Formula  Symmetry  Case  Theory  Remark  Result
amorphous Te88Mg12 oxide  -  -  ML-DFT (r2SCAN)  a learned potential made the glass  formation energy -1.55 eV/atom
CaBeHgAs2  P-3m1  at 300 K  ML-DFT (r2SCAN)  -  isotopically pure lattice thermal conductivity 2.54 W/(m K)
WSe2(0001) (P6_3/mmc) on top of SrBi2Ta2O9(100) (Cmc2_1)  -  -  ML-r2SCAN+rVV10 with HSE06 band edges  -  valence offset (film less substrate) 2.95 eV
Zn2SnO4  Imma  interstitial H  ML-hybrid DFT (HSE06)  further charges may be stable  transition level above valence band (+1/0) 2.82 eV
BaTi3O7 (barium trititanate)  P2_1/m, #11  -  ML-hybrid DFT (HSE06)  -  static dielectric constant 36.6
largely disordered PbZn/a-Al2O3 stack, interfacial oxygen 2 nm⁻²  -  -  ML-DFT (r2SCAN)  a learned potential made the glass; this method failed a lab check  effective work function 4.43 eV
Y3ScO6  R-3  -  ML-DFT (PBEsol)  without LO-TO splitting  highest zone-center phonon frequency 625 cm⁻¹
a-Ta–Nb–O–N (25.2 at.% Ta, 5.9 at.% Nb, 51 at.% O and 17.9 at.% N)  -  -  ML-r2SCAN+rVV10  a learned potential made the glass  density 7.65 g/cm³
CdHg3O4  P2/m, #10  -  ML-r2SCAN and r2SCAN+rVV10  -  static dielectric constant 10.0
NbSe3 (niobium triselenide)  P6_3/m, #176  (0001) surface plane  ML-DFT (r2SCAN)  -  work function 5.19 eV
In2Al6Ta45Hf4La3  P2_1/c, #14  -  ML-DFT (r2SCAN)  -  bulk modulus 150 GPa
Sc4BN5  P2_1/c, #14  -  ML-DFT (r2SCAN)  -  mean electron effective mass 0.45 electron masses
IrSrAsO  P4/nmm, #129  -  ML-hybrid DFT (HSE06)  -  predicted band gap 0.00 eV
Lu2BaO4  P2/m, #10  -  ML-hybrid DFT (HSE06)  without LO-TO splitting  highest zone-center phonon frequency 583 cm⁻¹
GaPt6Fe5  Immm, #71  V_Fe^0 defect, iron-rich environment  ML-DFT (r2SCAN)  -  formation energy 1.07 eV
body-centered cubic strontium  -  dilute Sn solute  ML-DFT (r2SCAN)  -  heat of solution from its element -1.18 eV
Rb2BO3  P6_3/mmc, #194  -  ML-DFT (r2SCAN)  -  formation energy -2.00 eV per atom
GaBeSiP3  P1, #1  Co_P defect  ML-r2SCAN+rVV10 with HSE06 band edges  further charges may be stable  transition level above valence band (+1/0) 0.40 eV
C14H32N2O8P2  P-1  interstitial N, in the growth that favours it most  ML-r2SCAN with HSE06 band edges  further charges may be stable  formation energy with Fermi level in mid gap 3.60 eV
PtAuS2O8  C2/m, #12  -  ML-hybrid DFT (HSE06)  -  predicted band gap 1.92 eV
a-GeSiTeS (atomic ratio Ge:Si:Te:S = 5:54:36:5)  -  -  ML-r2SCAN+D3  a learned potential made the glass  formation energy -0.03 eV/atom
Re4Na6K9Cs3O23  P-1, #2  F_O defect  ML-hybrid DFT (HSE06)  further charges may be stable  transition level above valence band (+1/0) 2.70 eV
Al3BO6  P-1, #2  -  ML-DFT (r2SCAN)  -  static dielectric constant 7.9
a-BiAgSe (atomic ratio Bi:Ag:Se = 17:11:72)  -  -  ML-r2SCAN+rVV10  a learned potential made the glass  density 5.73 g/cm³